Estimates for ideal, clean interfaces

Compound & Functional & Interface separation energy [J/m²] \\
\hline
P63/mmc Ti(0001) on Pm-3n Mo3Ge(111) & estimated r2SCAN+rVV10 & 5 \\